Approximate values from a learned model.

Compound & Space group & Case & Theory & Remark & Result \\
\hline
K2Mn3F8 & C2/m & - & ML-r2SCAN+U and HSE06 & - & high-frequency relative permittivity 1.99 \\
Hg3Al2F12 & Ia-3d & (110) surface & ML-r²SCAN & - & ionization potential (IP) 8.76 eV \\
MgCdSi2As4 & I-4 & neutral Cd vacancy, Cd-rich & ML-r2SCAN+rVV10 & - & defect formation energy 2.77 eV \\
amorphous Ge–As–Se (22 at.% Ge, 16 at.% As and 62 at.% Se) & - & - & ML-r2SCAN+D3 & a learned potential made the glass & predicted band gap excluding tail states 1.73 eV \\